Estimates for ideal, clean interfaces

Q: What does ML-predicted r²SCAN+rVV10 give for CuPd(110)/B-terminated aluminium diboride-type titanium diboride (0001) (remark: this method has passed no lab check, and failed one on pairs that react)?
A: The work of separation (WoS) is 4.22 J m⁻².

Q: What does ML-predicted r²SCAN+rVV10 give for monoclinic copper germanium selenide (010)/monoclinic Cu2SiSe3(010)?
A: The work of interfacial separation is 1.08 J m⁻².